Surrogate-model predictions

With ML-hybrid DFT (HSE06), we obtain for Ge_{Zn}–Ti_{Zn} in zinc monoxide (remark: shallow levels aren't counted) a (4+/2+) thermodynamic transition level below the conduction band edge of 1.06 eV.